Estimates for ideal, clean interfaces

| Formula | Theory | Remark | Result |
|---|---|---|---|
| Pnma Ir2Si(001) on P-31m Ta2N(10-10) | ML-predicted r2SCAN+rVV10 | - | work of separation per unit area 4.18 J m⁻² |
| P2_1/m Ir4Si5(001)/P6_3/mmc InSe(0001) | ML-predicted r2SCAN+rVV10 | this method failed a lab check: work of separation | work of separation per unit area 0.72 J m⁻² |
| Fm-3m PbSe(111) on I4/mmm OsAl2(101) | ML-predicted r2SCAN+rVV10 | - | work of separation per unit area 1.81 J m⁻² |
| Pm-3m Sr3SnO(100) on Fm-3m VN(100) | ML-predicted r2SCAN+rVV10 | - | work of separation per unit area 1.19 J m⁻² |
| Sc-terminated aluminium diboride-structured ScB2(11−21)–Cu(001) interface | ML-predicted r2SCAN+rVV10 | this method has passed no lab check, and failed one on pairs that react | interface separation energy 2.98 J m⁻² |
| R3m NiS(11-20)/P6_3/mmc Ti2GaN(10-10) | ML-predicted r2SCAN+rVV10 | - | work of separation per unit area 1.73 J m⁻² |
| Fm-3m LaMg3(100)/Fd-3m SrPd2(100) | ML-predicted r2SCAN+rVV10 | - | work of separation per unit area 2.53 J m⁻² |
| P4_132 Nb3Al2C(110)/P4_2/nmc HfO2(100) | ML-predicted r2SCAN+rVV10 | this method failed a lab check: work of separation | work of separation per unit area 1.96 J m⁻² |